compound; space group; system; functional; remark; result
SnMgO3; R3m; -; ML-HSE06, on the structure from r²SCAN; -; ion-clamped dielectric constant from the HSE06 hybrid functional 3.48
In3YN4; Cm; -; ML-evGW0; -; estimated electronic band gap 1.43 eV
amorphous Al48Sr37Sc15 oxide; -; -; ML-r²SCAN+rVV10; a learned potential made the glass; modulus of elasticity in tension 85 GPa
GaScNd2O6; P-1; (0 1 0) facet; ML-DFT (r2SCAN); 4f levels left out; ionization potential 6.00 eV
BaLiSb; Pnma; (0 0 1) facet, from the bulk band edges; ML-DFT (r2SCAN); -; ionization potential 2.19 eV
ruthenium(10-10)/indium arsenide (111)A junction; -; -; ML-r²SCAN+rVV10; this method failed a lab check; interfacial work of separation 2.97 J m⁻²
a-Al2O3 covered by crystalline nickel monocarbide, with 2 O/nm² at the interface; -; -; ML-DFT (r2SCAN); a learned potential made the glass; unrelaxed interfacial separation energy per unit area 2.04 J m⁻²
Li2Na4C3N6; P-4; -; ML-DFT (r2SCAN); -; shear modulus 17.9 GPa